| Crystal | Space group | Case | Theory | Remark | Result |
|---|---|---|---|---|---|
| orthorhombic ScGaS3 (001) surface | Pnma | - | ML-r2SCAN+rVV10 | - | ionization potential 6.73 eV |
| tetragonal Y6Zr3Ga10Cu2 (100) surface | I4mm | - | ML-r2SCAN meta-GGA | - | E_surf 1.41 J/m² |
| amorphous YSiON (41.4 at.% Y, 3.1 at.% Si, 30 at.% O and 25.5 at.% N) | - | - | ML-r2SCAN meta-GGA | a learned potential made the glass | static relative permittivity 20.6 |
| La2Nb2(MnO4)4(TeO4)(SeO4) | P1 | - | ML-HSE06 hybrid DFT | - | formation energy -1.98 eV atom⁻¹ |
| Ag8Ga8TeSe7S8 | P1 | - | ML-r2SCAN+rVV10, quasi-harmonic to first order | - | r²SCAN orientation-averaged coefficient of linear thermal expansion at 300 K 5.9 ppm/°C |
| Ba0.5Pb0.5Zr0.5Sn0.5O3/BiScO3 heterojunction, pseudomorphic on SrTiO3(001) | - | - | an ML model of a dielectric-dependent hybrid + SOC | this method failed a lab check | VBO (first layer − the second layer) -0.53 eV |
| tetragonal ordered Cd0.75Zn0.25Te | I-42m | Bi_i | an ML model of the study of a defect (r2SCAN, against HSE06's band edges) | further charges may be stable | formation energy of the defect with the Fermi level at mid-gap, under growth conditions that favour it 2.19 eV |
| monoclinic C11H20Br2O2 | Pc | - | ML-r2SCAN+rVV10 | - | effective mass of electrons 5.0 m₀ |